Surrogate-model predictions

Sn (100)/TaN-ended ε-TaN-structured TaN (11$\bar{2}$1) stack
functional: ML-predicted r2SCAN+rVV10
remark: this method has passed no lab check, and failed one on pairs that react
reversible work per unit area to separate the interface into two free surfaces: 2 J m-2

Ca(111) on MgO(001) (rock salt structure)
functional: ML-predicted r2SCAN+rVV10
remark: this method failed a lab check: a work of adhesion's change between two substrates
reversible work per unit area to separate the interface into two free surfaces: 0.33 J m-2